Crystal  Space group  Case  Functional  Remark  Result
BaSiAl  P6/mmm  (10-12) surface plane  ML-DFT (r2SCAN)  -  E_surf 0.71 J/m²
Y0.5Bi0.5InO3/Ca0.5Pb0.5Hf0.25Ge0.75O3 heterojunction on a (001) BaSn0.5Ge0.5O3 substrate  -  -  an ML model of a dielectric-dependent hybrid with spin–orbit coupling  this method failed a lab check  conduction band offset ΔE_c (positive if lower in the first layer) -0.73 eV
NbPdPt6  Fmmm  (110) surface plane  ML-RPBE  -  E_ad of H using RPBE -0.39 eV
Cs3YS3  C2/m  (11-1) surface plane  ML-DFT (r2SCAN)  -  ionization energy 3.63 eV
Ba3LiCa2Al3Te8Se6  P-1  -  ML-hybrid DFT (HSE06)  -  clamped-ion dielectric permittivity ε(∞) 6.73
crystalline Nb3YC4 on amorphous HfSiO4  -  -  ML-DFT (r2SCAN)  a learned potential made the glass; this method failed a lab check  effective workfunction Φ_eff 4.12 eV
Y2ScAs4PdAu  Pm  -  ML-DFT (r2SCAN)  -  shear elastic modulus 40.9 GPa
Sr3ScCu2Ir2  P1  -  ML-DFT (r2SCAN)  -  bulk modulus B_0 48.1 GPa